Estimates from a network trained on simulations

ordered NaEuSi0.6Ge0.4O4 [Pnma] | ML-DFT-r2SCAN | DOS-weighted average phonon frequency ωav 365 cm^-1
RbAs7 [Pbcm] | ML-r2SCAN+rVV10 | DOS-weighted average phonon frequency ωav 142 cm^-1
CaYFeO4 [Pnma] | ML-r2SCAN+U | DOS-weighted average phonon frequency ωav 327 cm^-1
dichlorodioxomolybdenum(VI) [Pmm2] | ML-DFT-r2SCAN | DOS-weighted average phonon frequency ωav 309 cm^-1
PbSn3O8 [Immm] | ML-DFT-r2SCAN | DOS-weighted average phonon frequency ωav 361 cm^-1
MgRhSe [P-62m] | ML-DFT-r2SCAN | DOS-weighted average phonon frequency ωav 166 cm^-1
Rb2MgCl4 [I4/mmm] | ML-r2SCAN+rVV10 | DOS-weighted average phonon frequency ωav 139 cm^-1
Cs2TlVF6 [R-3m] | ML-r2SCAN+U | DOS-weighted average phonon frequency ωav 186 cm^-1